# Learned estimates of DFT results for known or invented materials (not first-principles results)

We ran ML-r²SCAN+rVV10 on the (10-17) surface of (SeBr6)(Br2) (R-3) and found that its ionization energy is 6.53 eV.

We ran ML-r2SCAN on HfZrSiN4 (P-1) and found that its electron effective mass is 0.75 m₀.

When NdTeBr (Pmmn) is calculated with ML-r²SCAN+rVV10, the average LTC at room temperature excluding isotope scattering, from r2SCAN Boltzmann transport calculations is 2.68 W/m-K.

We ran ML-r²SCAN+U on the (10-17) surface of ZnMnSc2O6 (R3) and found that its surface energy σ is 1.35 J/m2.